Values estimated by a neural network for real and hypothetical materials (not first-principles results):

[ML-r²SCAN+rVV10] NaMg4Al (space group P-6m2): 450 nm reflectance = 83.5 %
[ML-r²SCAN+U and HSE06] Sr3GaNiW3O14 (space group P1): hydrostatic piezoelectric strain coefficient (magnitude) = 1.49 pC/N
[ML-r²SCAN+rVV10 with HSE06 band edges] trigonal Se(10-10) on a monoclinic ZrSe3(001) substrate: conduction band step from ZrSe3 to Se = 1.01 eV
[ML-DFT (r2SCAN)] Ca3Ge (space group Cmcm): centroid of the phonon DOS = 133 1/cm
[ML-r²SCAN+rVV10] Li3NiTe5Pd4Ru (space group P-4m2): 450 nm reflectance = 36.4 %
[ML-hybrid DFT (HSE06)] Bi12SiSe20 (110) (space group I23), from the bulk band edges: E_vac − E_CBM = 4.21 eV
[ML-DFT (r2SCAN)] TaCo14Zn (space group Cm): imaginary part of the dielectric constant due to interband transitions at 1 eV = 51.9
[ML-r²SCAN+rVV10] antifluorite K2Te(111)/wurtzite-derived Mg2PN3(100): interface dipole = -0.84 eV
[ML-DFT (r2SCAN)] La6Ti3Nb13Sn4Au4 (space group P4mm): average sound speed v_avg = 2.24 km/s
[ML-DFT (r2SCAN)] RhZn (space group P2_13), neutral zinc monovacancy, zinc chemical potential at its upper limit: unrelaxed defect formation energy = 2.65 eV
[ML-r²SCAN+rVV10] CrTiTe5 (space group P2_1/m): lightness in the CIE L*a*b* color space = 71.1
[ML-DFT (r2SCAN)] Ca7Ti (space group I4/mmm): maximum ρλ over the transport axes = 45.8 ×10⁻¹⁶ Ω m²
[ML-DFT (r2SCAN)] NdCo3NiSb5Ru6 (space group Cm): Fermi-surface rms average of vF = 2.30 ×10⁵ m/s
[ML-DFT (r2SCAN)] SrCa4Al5Sn (space group P-6m2): imaginary part of the dielectric constant due to interband transitions at 0.5 eV = 30.0
[ML-DFT (r2SCAN)] CrNi5Si2 (space group I4/mmm): second-order elastic constant C33 = 289 GPa
[ML-DFT (r2SCAN)] Ca2NbIn3Fe3Ru3 (space group P4mm): imaginary part of the dielectric constant due to interband transitions at 1 eV = 34.4
[ML-DFT (r2SCAN)] Ag2CaO2 (space group C2/c): pressure derivative of the band gap = 3 meV/GPa
[ML-r²SCAN+U] EuYb2VO6 (space group C2/m): maximum ρλ over the transport axes = 120 ×10⁻¹⁶ Ω m²
[ML-DFT (r2SCAN)] MgRhAuMn (space group F-43m): imaginary part of the dielectric constant due to interband transitions at 2 eV = 13.6
[ML-DFT (r2SCAN)] Ag2Co12Ni7 (space group P-3m1): ρ = 9.3 g/cm^3
[ML-DFT (r2SCAN)] La3Rh2Ga2 (space group Pbcm): ρλ product along the best axis = 28.5 ×10⁻¹⁶ Ω m²
[ML-DFT (r2SCAN)] Sc10Os3Bi3 (space group P-62m): transverse elastic wave velocity vt = 2.29 km/s
[ML-DFT (r2SCAN)] NaSr3PO6 (space group R-3c), at 300 K: anharmonic linewidth/frequency (heat-capacity-weighted, %) = 1.99
[ML-DFT (r2SCAN)] Sr2RuNSi2 (space group P-4m2): σ_abs/V for a small spherical nanoparticle in water at λ = 700–1350 nm = 8.00 μm²/μm³
[ML-DFT (r2SCAN)] MgSrIn4 (space group Imm2): reflectance R(λ_dip) = 62.8 %
[ML-hybrid DFT (HSE06)] cuprous oxide (space group Ima2), cadmium at the copper position (remark: further charges may be stable): transition level ε(0/-) measured down from the CBM = 0.18 eV
[ML-r²SCAN+U] NiTa2Mo2O10 (space group P1): K = 189 GPa
[ML-r²SCAN + spin-orbit coupling] indium fluoride (space group R-3c): valence-band linear Rashba/Dresselhaus spin-splitting coefficient = 0.0000 eV Å
[ML-DFT (r2SCAN)] Sr2GeSe8O28 (space group P2_1/c): second-order elastic constant C11 = 62 GPa
[ML-DFT (r2SCAN)] Y6ZnS8 (space group Fm-3m): T_lum (film thickness 10 nm) = 85.5 %
[ML-DFT (r2SCAN)] Zr3Ni2IrGa3 (space group P-62m): reflectance R(λ_dip) = 47.8 %
[ML-r²SCAN with HSE06 band edges] potassium triniobate (space group Cmcm), chromium at the niobium position, in the growth limit that most favours this defect (remark: further charges may be stable): formation energy in the +2 charge state with the Fermi level at the valence band maximum = -1.64 eV